Estimated by a model fitted to DFT

According to estimated r2SCAN+rVV10, NdSe2(100) on a RuSe2(100) substrate has an interfacial work of separation of 1.17 J/m^2.
According to estimated r2SCAN+rVV10, GaSb(110) on a Cs2GeF6(111) substrate has an interfacial work of separation of 0.16 J/m^2.
According to estimated r2SCAN+rVV10, P6/mmm YCu5(11-21) on Pnma MgB4(101) (remark: this method failed a lab check: work of separation) has an interfacial work of separation of 2.74 J/m^2.
According to estimated r2SCAN+rVV10, Pd3S(001) on a Rb2ZnCl4(010) substrate (remark: this method failed a lab check: work of separation) has an interfacial work of separation of 0.48 J/m^2.